Approximate values: calculated results with some random noise added.

Method: approximate HSE06; property: E_bind (isolated defects minus complex) for (B_Si–N_O)^{-1} formed from B_Si^{-1} + N_O^{0}; structure: the nitrogen-boron pair (N_O–B_Si) in hafnon (HfSiO4); value: about 0.04 eV.
According to approximate r²SCAN, the E_bind (isolated defects minus complex) for (C_Si–Cu_i)^{0} formed from C_Si^{0} + Cu_i^{0} for the copper-carbon pair (Cu_i–C_Si) in low quartz (SiO2) (remark: C_Si–Cu_i can rearrange into a lower defect) equals 2.35 eV.
In approximate r²SCAN, the E_bind (isolated defects minus complex) for (Ga_Hf–Ti_Hf)^{+1} formed from Ga_Hf^{+1} + Ti_Hf^{0} associated with the titanium-gallium pair (Ti_Hf–Ga_Hf) in ordered Hf0.5Zr0.5O2 (Pc, an ordered alloy) (remark: the host may rearrange around Ga_Hf–Ti_Hf(+1); the host may rearrange around Ga_Hf(+1)) is about 0.44 eV.
Method: approximate HSE06; property: E_bind (isolated defects minus complex) for (Be_Ga–Cd_Ga)^{-1} formed from Be_Ga^{-1} + Cd_Ga^{0}; structure: the cadmium-beryllium pair (Cd_Ga–Be_Ga) in wurtzite GaN (P6_3mc); value: about 0.7 eV.
